amorphous Si72Ca17B11 oxynitride with 5% N
functional: ML-r2SCAN+rVV10
remark: a learned potential made the glass
average cation coordination: 4.2

amorphous Al65Ag18Ca17 oxide
functional: ML-r2SCAN+rVV10
remark: a learned potential made the glass
average cation coordination: 4.8

Si₀.₅₄Al₀.₂₉Y₀.₁₇O₁.₅₂N₀.₁₇ glass
functional: ML-r2SCAN+rVV10
remark: a learned potential made the glass
average cation coordination: 4.5

SiO₂-Y₂O₃ glass (32.5 mol% Y₂O₃, balance SiO₂)
functional: ML-r2SCAN+rVV10
remark: a learned potential made the glass
average cation coordination: 5.3

In₂O₃-MgO-Al₂O₃ glass (34.7 mol% MgO and 16.5 mol% Al₂O₃, balance In₂O₃)
functional: ML-r2SCAN+rVV10
remark: a learned potential made the glass
average cation coordination: 5.2

Ge₀.₇₈Ta₀.₁₆B₀.₀₆O₁.₄₄N₀.₄₁ glass
functional: ML-r2SCAN+rVV10
remark: a learned potential made the glass
average cation coordination: 4.3

SiO₂-MgO-B₂O₃-HfO₂ glass (26.8 mol% MgO, 21.2 mol% HfO₂ and 11.7 mol% B₂O₃, balance SiO₂)
functional: ML-r2SCAN+rVV10
remark: a learned potential made the glass
average cation coordination: 4.4

amorphous Mg77Hf20B3 oxide
functional: ML-r2SCAN+rVV10
remark: a learned potential made the glass
average cation coordination: 5.0

amorphous Zr55La45 oxynitride with 50% N
functional: ML-r2SCAN+rVV10
remark: a learned potential made the glass
average cation coordination: 5.8

La₂O₃-doped SiO₂ glass (11.7 mol% La₂O₃)
functional: ML-r2SCAN+rVV10
remark: a learned potential made the glass
average cation coordination: 4.5

La₂O₃-Al₂O₃-SiO₂ glass (33.3 mol% La₂O₃ and 29.3 mol% Al₂O₃, balance SiO₂)
functional: ML-r2SCAN+rVV10
remark: a learned potential made the glass
average cation coordination: 5.4

HfO₂-SiO₂-MgO glass (23 mol% SiO₂ and 13 mol% MgO, balance HfO₂)
functional: ML-r2SCAN+rVV10
remark: a learned potential made the glass
average cation coordination: 5.6

SiO₂-Ga₂O₃-SnO₂ glass (21.2 mol% Ga₂O₃ and 10.9 mol% SnO₂, balance SiO₂)
functional: ML-r2SCAN+rVV10
remark: a learned potential made the glass
average cation coordination: 4.2

amorphous Sb66Si34 oxide
functional: ML-r2SCAN+rVV10
remark: a learned potential made the glass
average cation coordination: 4.6

P₂O₅-Ga₂O₃-ZnO glass (17.1 mol% Ga₂O₃ and 9.5 mol% ZnO, balance P₂O₅)
functional: ML-r2SCAN+rVV10
remark: a learned potential made the glass
average cation coordination: 4.1

amorphous Si60Zr40 oxynitride with 33% N
functional: ML-r2SCAN+rVV10
remark: a learned potential made the glass
average cation coordination: 4.8